Output of a DFT surrogate (not first-principles results):

Task: estimate the ML-r²SCAN result for the cubic Cu₃Si₇ (110) surface (Im3̄m, no. 229).
Answer: surface formation energy 0.7 J/m^2

Task: estimate the ML-HSE06 result for the rhombohedral Rh₅Ga₃O₁₂ (0001) surface (R3, no. 146) (from the bulk band edges).
Answer: ionization potential 6.3 eV

Task: estimate the ML-HSE06+D3 result for Li3Ca7NbS11 (Pmmn).
Answer: predicted energy gap 2.0 eV

Task: estimate the ML-r²SCAN result for Li5TlO4 (P42/nmc) (remark: without LO-TO splitting).
Answer: top zone-centre optical mode 657 cm-1

Task: estimate the ML-r2SCAN with HSE06's shift result for amorphous Si56Ba35Fe9 oxide (remark: a learned potential made the glass; this method failed a lab check).
Answer: predicted Tauc gap energy E_T 5.1 eV

Q: What does ML-r²SCAN give for the hexagonal Ni₆Co₂Zn₃Ge₃ (112̄0) surface (P6₃mc, no. 186)?
A: The surface formation energy is 1.6 J/m^2.

Task: estimate the ML-r2SCAN+rVV10 result for a (010) slab of verbeekite (PdSe₂).
Answer: ionization potential 5.4 eV

Task: estimate the ML-r²SCAN result for a dilute Al solute in Lu (Im-3m).
Answer: heat of solution ΔH_sol from the pure element -0.7 eV

Task: estimate the ML-HSE06 result for the monoclinic AgInP₂O₈ (101̄) surface (P2₁/m, no. 11) (from the bulk band edges).
Answer: ionization potential 8.9 eV

Q: What does ML-r2SCAN with HSE06 band edges give for O on Se's site in Ag6TaNbSe8 (F-43m) (in the growth that favours it most) (remark: further charges may be stable)?
A: The defect formation enthalpy with the Fermi energy at midgap is 1.3 eV.

Task: estimate the ML-HSE06 result for Fe on Si's site in BaSi4O9 (P-6c2) (remark: further charges may be stable).
Answer: acceptor ionization energy (0/-) 1.5 eV

Task: estimate the ML-HSE06 result for cubic TaCoSr₂O₆ (Fm3̄m, no. 225).
Answer: ion-clamped dielectric constant 4.8